Properties predicted by machine learning for possibly hypothetical materials:

When orthorhombic Nb3Pd3Ir2 [Pmmm] is calculated with ML-DFT (r2SCAN), the absorptance averaged over the solar spectrum in the opaque limit is 36 %.
We ran ML-DFT (r2SCAN) on cubic Ti6Rh7Ga16 [Fm-3m] and found that its absorptance averaged over the solar spectrum in the opaque limit is 43 %.
When tetragonal Mg3Mn8CuMo4 [I41/amd] is calculated with ML-DFT (r2SCAN), the absorptance averaged over the solar spectrum in the opaque limit is 43 %.
When rhombohedral Ba8Si3SbTe4 [R-3m] is calculated with ML-r2SCAN+rVV10, the absorptance averaged over the solar spectrum in the opaque limit is 73 %.
When trigonal Sc3AsSeS [P3m1] is calculated with ML-r2SCAN+rVV10, the absorptance averaged over the solar spectrum in the opaque limit is 54 %.
When tetragonal Co5Ni3Pt7 [I4mm] is calculated with ML-DFT (r2SCAN), the absorptance averaged over the solar spectrum in the opaque limit is 28 %.
We ran ML-DFT (r2SCAN) on CaScRh5P2 [P4/mmm] and found that its absorptance averaged over the solar spectrum in the opaque limit is 38 %.
We ran ML-DFT (r2SCAN) on tetragonal MoRhZn2 [P4mm] and found that its absorptance averaged over the solar spectrum in the opaque limit is 42 %.
When Ti5MoAl2 [P-4m2] is calculated with ML-DFT (r2SCAN), the absorptance averaged over the solar spectrum in the opaque limit is 39 %.
We ran ML-DFT (r2SCAN) on tetragonal ScBe2CP [I4/mmm] and found that its absorptance averaged over the solar spectrum in the opaque limit is 57 %.
When hexagonal AgIn6Ge2 [P-62m] is calculated with ML-DFT (r2SCAN), the absorptance averaged over the solar spectrum in the opaque limit is 19 %.
When orthorhombic CeHfAg3 [Cmcm] is calculated with ML-DFT (r2SCAN), the absorptance averaged over the solar spectrum in the opaque limit is 41 %.
When orthorhombic MgPdZn [Imma] is calculated with ML-DFT (r2SCAN), the absorptance averaged over the solar spectrum in the opaque limit is 29 %.
When rhombohedral Fe3Rh3Al2 [R3m] is calculated with ML-DFT (r2SCAN), the absorptance averaged over the solar spectrum in the opaque limit is 43 %.
We ran ML-DFT (r2SCAN) on tetragonal In5Al [P4/mmm] and found that its absorptance averaged over the solar spectrum in the opaque limit is 9 %.
We ran ML-DFT (r2SCAN) on trigonal Nb2Ge3As3Ru16 [P3m1] and found that its absorptance averaged over the solar spectrum in the opaque limit is 37 %.